# Output of a DFT surrogate for materials that may not exist

When Mg2Pd2Sn (No. 127) is calculated with ML-r2SCAN, the lowest plasma frequency is 5.5 eV.
When Mn3CrSe6 (R-3) is calculated with ML-r2SCAN+rVV10, the spin polarisation at Fermi level is 99 %.
We ran ML-r2SCAN on Sc5Al2Si2 (No. 64) and found that its absorption of a small sphere in water (400 to 700 nm) is 19 μm²/μm³.
We ran ML-r2SCAN+rVV10 and r2SCAN on BaMg2S3 (No. 164) and found that its strongest infrared line is 203 cm-1.